# Learned estimates of DFT results (not simulated directly)

Task: estimate the ML-r2SCAN result for FeGa₃ (P4₂/mnm).
Answer: formation energy from the elements -0.12 eV/atom

Q: What does ML-r2SCAN give for LiLuAg₂GeF₁₀ (P2₁/m)?
A: The formation energy from the elements is -2.81 eV/atom.

Q: What does ML-r2SCAN+U give for Ag₂ZnZr₂F₁₄ (I4/mmm)?
A: The formation energy from the elements is -2.91 eV/atom.

Task: estimate the ML-r2SCAN result for Ca₃Eu₂Mg₂Sn₃Br₂₀ (C2/m).
Answer: formation energy from the elements -1.73 eV/atom